Machine-learning estimates, not calculations

According to surrogate r2SCAN+rVV10, I-42d ZnSnAs2(110) on P21/c XeF4(10-2) has an interfacial work of separation of 1.8 J/m^2.
According to surrogate r2SCAN+rVV10, orthorhombic barium titanate (100) with a hexagonal pentatitanium trisilicide (10-10) overlayer (remark: this method failed a lab check: work of separation) has an interfacial work of separation of 3.4 J/m^2.
At the surrogate r2SCAN+rVV10 level, hafnium oxide (010) (Pbca) with a cubic Sr3BiN(110) overlayer shows an interfacial work of separation of 1.1 J/m^2.
According to surrogate r2SCAN+rVV10, orthorhombic Pd2B(101) with a cubic SrPd2(110) overlayer has an interfacial work of separation of 2.9 J/m^2.
According to surrogate r2SCAN+rVV10, P4/mmm MnPt(101) on P-3m1 HfS2(0001) (remark: this method failed a lab check: work of separation) has an interfacial work of separation of 0.8 J/m^2.
According to surrogate r2SCAN+rVV10, hexagonal InGaO3(0001) with a cubic CuAu3(111) overlayer (remark: this method failed a lab check: work of separation) has an interfacial work of separation of 1 J/m^2.
At the surrogate r2SCAN+rVV10 level, cubic zinc chromite (111) with an orthorhombic Cu3AsS4(110) overlayer shows an interfacial work of separation of 0.9 J/m^2.
According to surrogate r2SCAN+rVV10, cubic ScPt3(100) with a hexagonal ruthenium(0001) overlayer has an interfacial work of separation of 4.3 J/m^2.
According to surrogate r2SCAN+rVV10, cobalt aluminide (110) in contact with lanthanum phosphate (010) (monazite type) (remark: this method failed a lab check: a work of adhesion's change between two substrates) has an interfacial work of separation of 0.6 J/m^2.
According to surrogate r2SCAN+rVV10, cubic ThRh3(100) with a rhombohedral LiPb(10-11) overlayer has an interfacial work of separation of 3.1 J/m^2.
According to surrogate r2SCAN+rVV10, tetragonal NbPd3(101) with a rhombohedral nickel carbide (01-12) overlayer has an interfacial work of separation of 5.3 J/m^2.
At the surrogate r2SCAN+rVV10 level, P-3m1 Er2O2Se(0001) on Fm-3m PbTe(100) shows an interfacial work of separation of 0.5 J/m^2.
At the surrogate r2SCAN+rVV10 level, rhombohedral zinc metatitanate (0001) with a rhombohedral PtCoO2(11-20) overlayer (remark: this method failed a lab check: work of separation) shows an interfacial work of separation of 1.3 J/m^2.
At the surrogate r2SCAN+rVV10 level, P63/mmc Ti2GaN(0001) on R-3c Fe2O3(0001) (remark: this method failed a lab check: work of separation) shows an interfacial work of separation of 3.9 J/m^2.
According to surrogate r2SCAN+rVV10, silicon carbide (110) (F-43m) with a hexagonal potassium bismuthide (10-10) overlayer has an interfacial work of separation of 0.7 J/m^2.
At the surrogate r2SCAN+rVV10 level, orthorhombic lead(II) oxide (100) with a rhombohedral KTbS2(10-14) overlayer shows an interfacial work of separation of 0.3 J/m^2.
According to surrogate r2SCAN+rVV10, rhombohedral Pt3Te4(0001) with a cubic PrMg2(111) overlayer has an interfacial work of separation of 1.9 J/m^2.
At the surrogate r2SCAN+rVV10 level, Fm-3m ZrO2(110) on Fd-3m Y2Ti2O7(110) shows an interfacial work of separation of 1.9 J/m^2.
At the surrogate r2SCAN+rVV10 level, P-3m1 Ta2C(0001) on P-3m1 SnSe2(0001) (remark: this method failed a lab check: work of separation) shows an interfacial work of separation of 3.8 J/m^2.
According to surrogate r2SCAN+rVV10, tetragonal Ba4As2O(001) with a tetragonal tungsten monoboride (001) overlayer (remark: this method failed a lab check: work of separation) has an interfacial work of separation of 1 J/m^2.
According to surrogate r2SCAN+rVV10, tetragonal hafnium oxide (001) with a tetragonal copper dialuminide (110) overlayer (remark: this method failed a lab check: work of separation) has an interfacial work of separation of 1.3 J/m^2.
At the surrogate r2SCAN+rVV10 level, tetragonal terbium oxytelluride (103) with a tetragonal niobium phosphide (101) overlayer (remark: this method failed a lab check: work of separation) shows an interfacial work of separation of 1.3 J/m^2.
At the surrogate r2SCAN+rVV10 level, orthorhombic ScAlN2(100) [wurtzite (11-20)] with an orthorhombic diniobium carbide (100) overlayer (remark: this method failed a lab check: work of separation) shows an interfacial work of separation of 2.5 J/m^2.
At the surrogate r2SCAN+rVV10 level, P63/mmc Ru(10-11) on Pnma SnSe(100) (remark: this method failed a lab check: work of separation) shows an interfacial work of separation of 2 J/m^2.
According to surrogate r2SCAN+rVV10, cubic CuAu3(111) with a tetragonal BaNb4O6(001) overlayer has an interfacial work of separation of 1.4 J/m^2.
According to surrogate r2SCAN+rVV10, Cmcm ScGe2(010) on Fm-3m Ag(111) has an interfacial work of separation of 1.9 J/m^2.
According to surrogate r2SCAN+rVV10, cubic vanadium nitride (100) with a tetragonal CoGa3(001) overlayer has an interfacial work of separation of 1.8 J/m^2.
At the surrogate r2SCAN+rVV10 level, trigonal neodymium oxysulfide (0001) with an orthorhombic YCuS2(001) overlayer shows an interfacial work of separation of 0.7 J/m^2.
At the surrogate r2SCAN+rVV10 level, Fm-3m Au(110) on Fm-3m CsH(110) (remark: this method failed a lab check: work of separation) shows an interfacial work of separation of 1.2 J/m^2.
At the surrogate r2SCAN+rVV10 level, monoclinic tantalum trisulfide (10-1) with a tetragonal tin(101) overlayer shows an interfacial work of separation of 0.4 J/m^2.
According to surrogate r2SCAN+rVV10, cubic magnesium sulfide (100) with a monoclinic yttrium tantalate (001) overlayer has an interfacial work of separation of 1.5 J/m^2.
At the surrogate r2SCAN+rVV10 level, titanium disilicide (010) (Cmcm) with a hexagonal La10Si8O3(10-10) overlayer shows an interfacial work of separation of 2.2 J/m^2.